Machine-learning estimates, not calculations

Crystal; Case; Theory; Result
A-La2O3; N at a site normally held by O in the first coordination shell of N substituting for O; surrogate HSE06; binding energy (positive if they attract) (N_O(0) + N_O(+2) → N_O–N_O(+2)) 2.2 eV
germanium; Te_Ge-Ni_i complex; ML-HSE06; equilibrium binding energy at the valence band's top -0.08 eV